Formula, Symmetry, System, Theory, Remark, Result
amorphous As57Ge21Se22, -, -, ML-r2SCAN with HSE06's shift, a learned potential made the glass; this method failed a lab check, estimated Tauc gap 0.87 eV
CdS2O7, P21/c, -, ML-DFT (r2SCAN), -, mean electron effective mass 0.64 electron masses
Ti19.4Pb18.1Mg2.8O59.7 glass, -, -, ML-r2SCAN with HSE06's shift, a learned potential made the glass; this method failed a lab check, estimated Tauc gap 3.51 eV
copper hafnium telluride Cu2HfTe3, Cc, "(010)-oriented surface, from the bulk band edges", ML-r2SCAN+rVV10, -, ionization potential 4.72 eV
Zn22.4Ga13.8Si6.9O56.9 glass, -, -, ML-DFT (r2SCAN), a learned potential made the glass, static dielectric constant 10.5
AuLaOTe, Cmme, -, "ML-r2SCAN, quasi-harmonic to first order", -, mean linear thermal expansion at 300 K by r2SCAN 13.6 10⁻⁶/K
(H3O)4ZrOsF12, P-1, -, ML-r2SCAN+rVV10, -, estimated band gap 0.82 eV
Pd-Cu-Al compound Pd12CuAl3, P4/mmm, -, ML-DFT (r2SCAN), -, estimated band gap 0.00 eV